Machine-learning estimates, not calculations

formula & case & functional & complex binding energy, In_Hf(-1) + v_O(-2) → In_Hf–v_O(-3) [eV] \\
\hline
polar orthorhombic HfO2 & complex of In on the Hf sublattice and an empty O lattice site at nearest-neighbour separation & ML-estimated HSE06 & 0.93 \\